Surrogate-model predictions

Compound, Method, Remark, Work of separation [J/m^2]
Pt2Ge3(001) deposited on Lu(10-10), surrogate r2SCAN+rVV10, -, 4.08
Au(001) on Na2O(110) (antifluorite structure), surrogate r2SCAN+rVV10, this method failed a lab check: a work of adhesion's change between two substrates, 1.12